We used a machine-learned model to estimate what the named method would give for every value below; these are not calculations or measurements. Some random noise has been added.

For one Sr atom in place of a host Si atom immediately neighbouring substitutional Be on the Ge site in SiGe, ordered as zinc blende (the real alloy is random), the pair dissociation energy (energy needed to split the neutral pair into isolated neutral defects) expected from ML-predicted HSE06 is 2.08 eV.
Within the ML-predicted HSE06 approximation, the interstitial binding energy (relative to the existing neutral cluster and a distant neutral interstitial, positive if bound) for the O_i defect held at a monovacancy with one Mg substituted in its first shell in Ge takes the value 2.32 eV.
This section concerns Si with an extra Cu atom between lattice sites sitting right next to Te occupying one Si site, whose defect binding energy (pair and separate parts all uncharged, positive means bound) in ML-predicted HSE06 is 0.05 eV.
The ML-predicted HSE06 value of the neutral-pair binding energy (positive when the pair is more stable than its separate neutral parts) for the Y_Si substitutional defect and substitutional P on the Si site on neighbouring sites in silicon is about 2.02 eV.
With exchange and correlation described by ML-predicted HSE06, the defect-pair binding energy (all species neutral, positive for attraction) for a pair of adjacent defects in SiGe, ordered as zinc blende (the real alloy is random) comprising vanadium substituting for Si and Ba at a site normally held by Si is 1.8 eV.
Going by ML-predicted HSE06, the stepwise interstitial binding energy for one Au atom in an interstitial position bound to the vacancy-centred SeV cluster in Si (Fd-3m) (remark: all defects neutral) should be 5.0 eV.
If ML-predicted HSE06 is used for a monovacancy with three C and one In substituted in its first shell in Ge (Fd-3m), the resulting total association energy (energy released when the vacancy and all dopants come together, all species neutral) is 0.9 eV.
For reference, the ML-predicted HSE06 total binding energy (energy released on assembling the neutral cluster from isolated neutral defects) for the vacancy-centred Ga3V cluster in germanium is 1.27 eV.
In the case of a complex of Sb occupying one Si site and a single Ru atom replacing Si at nearest-neighbour separation in Si, the pair binding strength (energy by which the neutral pair lies below its separate neutral constituents) from ML-predicted HSE06 is about 1.83 eV.
This section concerns an extra Cu atom between lattice sites added to a complex of one vacancy and four Ga on adjoining lattice sites in silicon, whose sequential binding energy (energy with which the preformed neutral cluster holds one further neutral interstitial) in ML-predicted HSE06 is 2.0 eV.
Result for the complex formed when an extra S atom between lattice sites joins the Mg2V cluster in silicon, ML-predicted HSE06 level, interstitial binding energy (relative to the existing neutral cluster and a distant neutral interstitial, positive if bound): 4.22 eV.
We report the ML-predicted HSE06 pairwise binding energy for the first-neighbour pair formed by interstitial vanadium and Se on a host lattice site in Si (Fd-3m) (remark: all defects neutral) as 0.3 eV.
With ML-predicted HSE06, the total complex binding energy (summed formation energies of the neutral constituents minus that of the neutral cluster) for the dopant-decorated vacancy Sb2Mg2V in Ge is 5.7 eV.
According to ML-predicted HSE06, the overall binding energy for a vacancy decorated with three Te and one Sn on adjacent substitutional sites in germanium (remark: all defects neutral) equals 7.33 eV.
Entry for interstitial Ag added to a dopant-vacancy complex of composition Ga4V in silicon: ML-predicted HSE06 interstitial detachment energy (cost of moving the added interstitial far from the cluster, all species neutral) = 3.16 eV.
Going by ML-predicted HSE06, the pair stabilization energy (energy saved by combining two neutral defects into a neutral complex) for interstitial Pd and Ga at a site normally held by Ge in adjacent positions in the SiGe, ordered as zinc blende (the real alloy is random) lattice should be 0.9 eV.
At the ML-predicted HSE06 level, the pair binding strength (energy by which the neutral pair lies below its separate neutral constituents) for a pair of adjacent defects in SiGe comprising Fe occupying one Ge site and the Cu_i defect is 1.5 eV.
The short answer is that the ML-predicted HSE06 defect-pair binding energy for the first-neighbour pair formed by W substituting for Ge and interstitial Cu in SiGe (remark: all defects neutral) is about 2.2 eV.
